Estimates, from a fitted model

# ML-estimated fundamental gap [electron-volts]; ML-estimated formation enthalpy [eV/atom]
Mg3GaN3: 2.90 -0.86
Ba₆InWS₁₀: 2.16 -1.86
SrMg₂As₂: 1.69 -1.08
Tb₀.₁VBi₀.₉O₄: 2.64 -2.06
PTeI: 1.57 -0.05
Ba₃Dy₂O₅I₁.₁₈Cl₀.₈₂ (#139): 4.52 -3.27
In12Cr14S38: 1.21 -0.83
Cs₂Ta₂Pb₂Se₅O₁₉: 4.02 -1.66
NiS₁.₇Se₀.₃: 0.36 -0.42
CrS₀.₁Br₀.₉ (#12): 1.19 -0.71
Mg₀.₉₆Cu₀.₀₄S: 4.16 -1.68
Ga₀.₉₂Al₀.₀₈As: 1.51 -0.43
BaZn0.26Mg0.74P4O12: 7.59 -2.75
N₂Pb₂Sr: 1.05 -0.28
Dy₂SnS₄: 1.72 -1.77
CsYCd₀.₉₅Be₀.₀₅Se₃: 2.53 -1.57
Rb₂Hf(AuTe₂)₂: 1.53 -0.80
FeCuSN: 0.62 -0.19
RbBa₂AlTe₄: 2.42 -1.46
Li₀.₅Rb₁.₅Al₂GeS₆: 3.52 -1.24
SrSi2N2O2: 5.32 -2.35
Li₂Ti₀.₂Sn₀.₈O₃ (#15): 4.46 -2.30
TlAgS₂ (#162): 1.30 -0.18
Ca₃P₀.₄As₃.₆Al₂: 1.56 -1.07